Machine-learning estimates for materials that may not exist (not simulated directly):

1. Mn5SiB2 (space group I4/mcm): ML-DFT-r2SCAN Drude plasma frequency 2.66 eV
2. La2MgCu4Zn3 (space group P-4m2): ML-DFT-r2SCAN Drude plasma frequency 4.41 eV
3. Ba3Ni2SnAs4Pd2Au3 (space group Amm2): ML-DFT-r2SCAN Drude plasma frequency 3.37 eV
4. Mg2ZnO4 (space group I4/mmm): ML-DFT-r2SCAN Drude plasma frequency 3.42 eV